Calculated results with some random noise added

According to approximate DFT-HSE06, N on O's site next to a vacancy of Sc in cubic Sc2O3 (Ia-3) has a transition level above valence band (+2/+1) of 2.62 eV.